According to ML-DFT-r2SCAN, HoAgPb (I4122, tetragonal) has a bulk modulus of 71 GPa.
At the ML-r2SCAN+rVV10 with HSE06 band edges level, SnS(100)/GaSe(0001) (P63/mmc) shows a valence offset (film less substrate) of 0.78 eV.